ML-r²SCAN+rVV10 gives a tetragonal AlGaAs₂ (100) [zincblende (110)]/hexagonal CdSe (10-10) junction an interface dipole of -0.05 eV. ML-r²SCAN+rVV10 gives R-3m Ba3V2O8(0001) on P42/mnm FeGa3(101) an interface dipole of -2.90 eV. ML-r²SCAN+rVV10 predicts that I41md NbAs(001) on Fm-3m ZrO2(110) has an interface dipole of 1.73 eV. ML-r²SCAN+rVV10 gives a cubic La₂Hf₂O₇ (110)/cubic SrN₂O₆ (110) junction an interface dipole of -0.70 eV. ML-r²SCAN+rVV10 predicts that a cubic YP (100)/orthorhombic Bi₂TeO₆ (110) junction has an interface dipole of -0.81 eV. ML-r²SCAN+rVV10 gives I-42d CuGaS2(110) on P63/mmc MnTe(10-12), fit 2 an interface dipole of 0.61 eV. ML-r²SCAN+rVV10 predicts that a rhombohedral LaSb₅O₁₂ (10-14)/orthorhombic InS (010) junction has an interface dipole of -1.19 eV. ML-r²SCAN+rVV10 predicts that an orthorhombic Y₄C₅ (010)/cubic PbSe (110) junction, coincidence cell 2 has an interface dipole of -1.26 eV. ML-r²SCAN+rVV10 predicts that a 4H SiC (11-20)/orthorhombic Ba₂ZnAs₂ (010) junction has an interface dipole of 2.57 eV. ML-r²SCAN+rVV10 gives a cubic CdTe (111)B/stannite Cu₂CdGeTe₄ (001) junction an interface dipole of 0.51 eV. ML-r²SCAN+rVV10 gives a hexagonal MoSe₂ (0001)/perovskite CaSnO₃ (001) junction, coincidence cell 2 an interface dipole of -0.14 eV. ML-r²SCAN+rVV10 gives a TiO₂ (110) [P4₂/mnm]/tetragonal CuGaSe₂ (101) junction an interface dipole of -0.05 eV. ML-r²SCAN+rVV10 gives Pm-3n Mo3Ge(100) on R3m InSe(0001) an interface dipole of -1.02 eV. ML-r²SCAN+rVV10 gives a cubic TiN (100)/cubic Tm₂O₃ (110) junction an interface dipole of 1.00 eV. ML-r²SCAN+rVV10 gives P-3m1 SnS2(0001) on Fd-3m Si(110) an interface dipole of 1.05 eV. ML-r²SCAN+rVV10 gives a tetragonal AlInAs₂ (100) [zincblende (110)]/orthorhombic SrCaSi (001) junction an interface dipole of 2.12 eV.